# Surrogate-model predictions for known or invented materials (not simulated directly)

Task: estimate the ML-r²SCAN+rVV10 result for monoclinic Au4 F1 P2 Y1 in #6.
Answer: reflectance (550 nm) 42.8 %

Q: What does ML-r2SCAN give for cubic Cu35 Rh1 Sr7 in #221?
A: The reflectance (550 nm) is 59.6 %.

Task: estimate the ML-r2SCAN result for tetragonal Ca1 Ge3 in #139.
Answer: reflectance (550 nm) 67.0 %

Q: What does ML-r2SCAN give for hexagonal B4 Lu1 Sr1 in #191?
A: The reflectance (550 nm) is 35.4 %.

Task: estimate the ML-r2SCAN result for Rb5Na6Zn3Cu12Ir10 in R3m.
Answer: reflectance (550 nm) 48.0 %

Task: estimate the ML-r2SCAN result for tetragonal Ir2 Ta1 V1 in #123.
Answer: reflectance (550 nm) 55.2 %

Q: What does ML-r2SCAN give for orthorhombic Ba1 Ca1 Ga1 Ge1 in #38?
A: The reflectance (550 nm) is 44.1 %.

Q: What does ML-r2SCAN give for YNi4Sn in Cmmm?
A: The reflectance (550 nm) is 57.3 %.

Q: What does ML-r2SCAN give for TiAl6Cr3In2 in P1?
A: The reflectance (550 nm) is 54.2 %.

Task: estimate the ML-r²SCAN+rVV10 result for tetragonal Co2 Mg1 Sn1 in #122.
Answer: reflectance (550 nm) 50.3 %

Q: What does ML-r2SCAN give for monoclinic Al5 Zn4 Zr1 in #12?
A: The reflectance (550 nm) is 67.2 %.

Task: estimate the ML-r2SCAN result for orthorhombic Au4 Ba1 Sr1 in #71.
Answer: reflectance (550 nm) 45.3 %

Q: What does ML-r2SCAN give for monoclinic Ca8 Cu1 Zn2 in #12?
A: The reflectance (550 nm) is 65.8 %.

Task: estimate the ML-r2SCAN result for tetragonal Al2 Mg1 Pd2 in #109.
Answer: reflectance (550 nm) 62.4 %

Task: estimate the ML-r2SCAN result for tetragonal Ca7 La1 Sc4 Zn4 in #123.
Answer: reflectance (550 nm) 58.2 %

Task: estimate the ML-r²SCAN+rVV10 result for tetragonal Bi1 Ca2 Pd1 S3 Y4 in #129.
Answer: reflectance (550 nm) 27.9 %

Task: estimate the ML-r2SCAN result for orthorhombic Cu1 Hf1 Mg1 in #74.
Answer: reflectance (550 nm) 57.5 %

Q: What does ML-r2SCAN give for trigonal Cu7 Mg4 P1 in #164?
A: The reflectance (550 nm) is 64.8 %.

Task: estimate the ML-r2SCAN result for rhombohedral Ba1 Mn2 Si9 in #160.
Answer: reflectance (550 nm) 49.1 %

Q: What does ML-r2SCAN give for orthorhombic Au5 Cu1 Mg6 in #65?
A: The reflectance (550 nm) is 86.7 %.

Task: estimate the ML-r2SCAN result for orthorhombic Ir1 Ni1 Sn2 in #31.
Answer: reflectance (550 nm) 51.2 %

Task: estimate the ML-r²SCAN+rVV10 result for orthorhombic Au1 Co1 Cu1 Se3 in #29.
Answer: reflectance (550 nm) 44.4 %

Task: estimate the ML-r2SCAN result for cubic Ca3 Pd3 Zn1 in #221.
Answer: reflectance (550 nm) 60.0 %

Task: estimate the ML-r2SCAN result for orthorhombic B2 Os1 Y1 in #62.
Answer: reflectance (550 nm) 47.7 %

Task: estimate the ML-r2SCAN result for tetragonal Ga2 La1 Ni2 in #129.
Answer: reflectance (550 nm) 56.3 %

Q: What does ML-r2SCAN give for orthorhombic Ir2 N1 Zn1 in #51?
A: The reflectance (550 nm) is 53.9 %.

Task: estimate the ML-r2SCAN result for tetragonal Au5 Pt1 Rh1 in #123.
Answer: reflectance (550 nm) 59.6 %

Q: What does ML-r²SCAN+rVV10 give for PrPt2TaSb in P21/m?
A: The reflectance (550 nm) is 46.3 %.

Task: estimate the ML-r2SCAN result for orthorhombic Ba5 Ga6 Y1 in #65.
Answer: reflectance (550 nm) 61.8 %

Task: estimate the ML-r2SCAN result for cubic Cu1 Ga1 La1 Zr1 in #216.
Answer: reflectance (550 nm) 51.3 %

Task: estimate the ML-r2SCAN result for hexagonal Ge1 La4 Ru9 Si7 in #187.
Answer: reflectance (550 nm) 47.5 %

Task: estimate the ML-r2SCAN result for hexagonal Co₂P.
Answer: reflectance (550 nm) 54.4 %